Predictions of a model fitted to DFT for known or invented materials.

[ML-HSE06] tetragonal Ba2ZnO2Te (No. 127), N atom occupying a Te lattice site (remark: further charges may be stable): transition level above valence band (0/-1) = 1.27 eV
[ML-r²SCAN with HSE06 band edges] monoclinic Y2Si2O7 (No. 12), Mg atom occupying an Y lattice site (remark: further charges may be stable): transition level above valence band (0/-1) = 1.70 eV